Estimated by a model fitted to DFT

Calculations on the (I_O–Ti_Hf) defect complex in polar orthorhombic HfO2 [Pca21] with ML-estimated HSE06 yield a pair binding energy ((I_O–Ti_Hf)⁺³ from I_O⁺³ + Ti_Hf⁰, isolated defects minus complex) of 1.1 eV.
Calculations on the (Ti_Ga–Ti_Ga) defect complex in GaN with ML-predicted HSE06 yield a pair binding energy (neutral pair from neutral constituents, isolated defects minus complex) of 0.34 eV.
With ML-HSE06, we obtain for B on Sn's site next to Ga on Sn's site in α-SnO [P4/nmm] a pair binding energy (EF at the CBM, isolated defects minus complex) of -0.04 eV.
With ML-estimated HSE06, we obtain for the (Se_As–K_i) defect complex in GaAs a pair binding energy ((Se_As–K_i)⁺² from Se_As⁺¹ + K_i⁺¹, isolated defects minus complex) of -0.35 eV.
Calculations on the (Hf_Si–Nb_Si) defect complex in α-quartz SiO2 [P3221] with ML-estimated HSE06 yield a pair binding energy (neutral pair from neutral constituents, isolated defects minus complex) of 0.23 eV.
Calculations on the (Ga_Se–V_Se) defect complex in ZnSe with ML-estimated HSE06 yield a pair binding energy ((Ga_Se–V_Se)⁺² from Ga_Se⁰ + V_Se⁺², isolated defects minus complex) of 0.43 eV.
With ML-estimated HSE06, we obtain for the (Re_Mo–Sn_Mo) defect complex in 2H-MoS2 a pair binding energy ((Re_Mo–Sn_Mo)⁰ from Re_Mo⁺¹ + Sn_Mo⁻¹, isolated defects minus complex) of 0.43 eV.
With ML-predicted HSE06, we obtain for the (Ge_Ca–Zn_Ca) defect complex in fluorite CaF2 a pair binding energy ((Ge_Ca–Zn_Ca)⁻³ from Ge_Ca⁻² + Zn_Ca⁻¹, isolated defects minus complex) of 0.55 eV.